Estimated by a model fitted to DFT

When the Sc_Ga-Zr_Ga pair in wurtzite GaN is calculated with ML-HSE06, the binding energy (positive if they attract) (Sc_Ga(0) + Zr_Ga(+1) → Sc_Ga–Zr_Ga(+1)) is 0.09 eV.

We ran surrogate HSE06 on S on the C site next to Se at a Si site in 4H-SiC and found that its binding energy of the neutral pair is 1.56 eV.

We ran ML-HSE06 on the W_Hf substitutional defect as a nearest neighbour of substitutional C on the O site in monoclinic HfO2 and found that its association energy for C_O(+6) + W_Hf(+2) → C_O–W_Hf(+8) is -2.31 eV.

We ran estimated HSE06 on Li at an interstitial site next to As at a site normally held by Si in α-quartz SiO2 and found that its stabilization energy of the pair in As_Si(0) + Li_i(+1) → As_Si–Li_i(+1) is 0.31 eV.

When the Al_Zr-Co_i pair in monoclinic ZrO2 is calculated with ML-estimated HSE06, the binding energy (positive if they attract) (between neutral defects) is 3.92 eV.

When the F_Si-Te_Si pair in silicon is calculated with ML-estimated HSE06 (remark: shallow levels aren't counted), the +2/+1 transition level relative to the CBM (downward) is 0.99 eV.

When the first-neighbour pair formed by P occupying one N site and Si on the N sublattice in wurtzite AlN is calculated with ML-HSE06 (remark: shallow levels aren't counted), the transition level above valence band (+1/0) is 2.68 eV.

We ran ML-estimated HSE06 on As on Al's site next to interstitial Ni in θ-Al2O3 and found that its binding energy (positive if they attract) (As_Al(+2) + Ni_i(+2) → As_Al–Ni_i(+4)) is -2.01 eV.